Approximate values from a learned model for known or invented materials (not calculations)

[ML-r2SCAN+D4] V8Cr6AgSbS3 (Amm2): formation energy per atom = -0.32 eV/atom
[ML-PBEsol] La₈Ag (No. 139): formation energy per atom = 0.00 eV/atom
[ML-r2SCAN+U] Ni₃AsPO₈ (No. 15): formation energy per atom = -1.66 eV/atom
[ML-r2SCAN] V₂Ir₃Pd₁₀ (No. 10): formation energy per atom = -0.14 eV/atom
[ML-r2SCAN] BaCa₁₄Al₁₆O₃₉ (No. 146): formation energy per atom = -3.28 eV/atom
[ML-r2SCAN] CeAl₃Ge₃ (No. 36): formation energy per atom = -0.33 eV/atom
[ML-r2SCAN] MnNiSn (Cmcm): formation energy per atom = -0.15 eV/atom
[ML-r2SCAN] Y₂MnCoGe₂C (No. 8): formation energy per atom = -0.62 eV/atom
[ML-r2SCAN] Pd3Bi2Zn (P4/mmm): formation energy per atom = -0.27 eV/atom
[ML-r2SCAN] Sc₅Au₄ (No. 139): formation energy per atom = -0.73 eV/atom
[ML-r2SCAN] Ni₅Ir (No. 189): formation energy per atom = 0.05 eV/atom
[ML-r2SCAN] Ga2Ag6P2Se12S15 (P4/n): formation energy per atom = -0.22 eV/atom
[ML-r2SCAN+rVV10] SrEu₂Zn (No. 164): formation energy per atom = -0.10 eV/atom
[ML-HSE06] Ca₃HfO₅ (No. 14): formation energy per atom = -3.23 eV/atom
[ML-r2SCAN] Sr₄AgZn₃ (No. 25): formation energy per atom = -0.21 eV/atom
[ML-r2SCAN] Be₂AlGe₂N₅ (No. 20): formation energy per atom = -0.90 eV/atom